Machine-learning estimates, not calculations

At the ML-estimated HSE06 level, substitutional C on the N sublattice next to a F_i interstitial in wurtzite GaN (remark: shallow levels aren't counted) shows a +2/0 level relative to the VBM of 0.92 eV.